This document contains no calculations or measurements, only machine-learned estimates of what each named method would give. Some random noise has been added.

The surrogate r2SCAN result for the work of adhesion (energy per area to part the interface into relaxed surfaces, leaving the impurity where the energy is lower) of the Pt(111)/IrO2(110) (rutile structure) boundary decorated with 0.58 ML of Cl (remark: not checked against measurements) is 0.6 J/m².
For Zn at a site normally held by Si as a nearest neighbour of In at a site normally held by Si in silicon, surrogate HSE06 gives the pairing energy (isolated neutral defects minus neutral pair, positive if bound) as 0.57 eV.
We consider ZnS containing substitutional C on the S site and Cd occupying one Zn site as nearest neighbours, for which the surrogate HSE06 binding energy (energy released when two neutral defects form a neutral pair) is 0.7 eV.
System: the nearest-neighbour configuration of O at a site normally held by As and Ti occupying one B site in BAs; functional: surrogate HSE06; complex binding energy (sum of the two neutral formation energies minus that of the neutral pair): about 3.1 eV.
If surrogate r2SCAN+rVV10 is used for baddeleyite-type HfO2(-111) covered first with C impurities at 5.3e14 cm⁻² and then with In(101) (remark: this method failed a lab check: a work of adhesion's change between two substrates), the resulting relaxed separation work (lower of the values for leaving the impurity on the film or on the substrate) is about 0.4 J/m2.
The table lists the surrogate r2SCAN+rVV10 work of separation (relaxed, with the impurity staying on whichever surface gives the lower energy) for K(110)/rock salt-type TiN(110) with S at an areal density of 2.6 nm^-2 between film and substrate (remark: this method has passed no lab check, and failed one on pairs that react) as 1.4 J/m².
We report the surrogate r2SCAN segregation energy (best interface site versus semiconductor bulk, negative values favour pile-up) for Te on the Si sublattice in the interfacial region of ZrMo2 (relaxed from COD 1522745)/Si(111) (remark: an idealized interface) as -2.20 eV.
If surrogate r2SCAN is used for the interface between Cu(001) and ZrO2-ended cubic perovskite-type BaZrO3(001) containing Cl at 4.5 atoms per nm² (remark: not checked against measurements), the resulting work of adhesion (energy per area to part the interface into relaxed surfaces, leaving the impurity where the energy is lower) is 0.3 J/m2.
The surrogate r2SCAN prediction for the interface segregation energy of an interstitial Fe atom at the boundary between Si(111) and a film of Y5Ge3 (remark: an idealized interface) is -2.36 eV.
The table lists the surrogate r2SCAN interfacial dopant segregation energy for one Cr atom in an interstitial position at the Si(110) face beneath a layer of RhO2 (remark: an idealized interface) as about -0.91 eV.
For the binding energy of a pair of adjacent defects in SiGe (F-43m) comprising Ga occupying one Ge site and the Mn interstitial (remark: all defects neutral), surrogate HSE06 yields 1.08 eV.
Surrogate r2SCAN puts the segregation energy per dopant atom for a single Co interstitial at the plane of contact between Pd and Si(001) (remark: an idealized interface) at -1.4 eV.
Surrogate HSE06 predicts the defect-pair binding energy (all species neutral, positive for attraction) for a pair of adjacent defects in litharge-type SnO comprising a single Pt interstitial and Cl substituting for O to be about 0.3 eV.
